Surrogate-model predictions

## YB₆(110) [Pm3̄m]/ScRh₃(100) [Pm3̄m] interface
ML-r2SCAN+rVV10 results
separation work: 4.71 J/m2

## CuAl₂(211) [I4/mcm]/MgPd(110) [Pm3̄m] interface
ML-r2SCAN+rVV10 results
separation work: 2.56 J/m2

## Pt₂Si₃(0001) [P6₃/mmc]/Ag₂GeS₃(010) [Cmc2₁] interface
ML-r2SCAN+rVV10 results
remark: this method failed a lab check: work of separation
separation work: 1.61 J/m2

## Pm-3m NbO(100) on P63/mmc Mg(10-11)
ML-r2SCAN+rVV10 results
separation work: 2.25 J/m2

## Fd-3m ScNi2(100) on Pbam Pb3O4(100)
ML-r2SCAN+rVV10 results
remark: this method failed a lab check: work of separation
separation work: 3.85 J/m2

## Ar(100) [Fm3̄m]/LaAlO₃(101̄4) [R3̄c] interface
ML-r2SCAN+rVV10 results
separation work: 0.19 J/m2

## Pna21 CdP2(100) on R-3 ZnSnF6(01-12)
ML-r2SCAN+rVV10 results
separation work: 0.66 J/m2

## TiRu(100) [Pm3̄m]/Cu₂GeSe₃(010) [Cc] interface
ML-r2SCAN+rVV10 results
remark: this method failed a lab check: work of separation
separation work: 3.19 J/m2

## Ag(100) [Fm3̄m]/Na₂HgO₂(110) [I4/mmm] interface
ML-r2SCAN+rVV10 results
remark: this method failed a lab check: work of separation
separation work: 0.79 J/m2

## Ti(0001) on BeO(101̄0)
ML-r2SCAN+rVV10 results
remark: this method failed a lab check: a work of adhesion's change between two substrates
ideal work of separation (W_sep): 1.34 J/m2

## RhTe(101̄0) [P6₃/mmc]/Pt₂Si₃(101̄0) [P6₃/mmc] interface
ML-r2SCAN+rVV10 results
separation work: 1.34 J/m2

## Ti₃SiC₂(0001) [P6₃/mmc]/BP(100) [F4̄3m] interface
ML-r2SCAN+rVV10 results
remark: this method failed a lab check: work of separation
separation work: 4.25 J/m2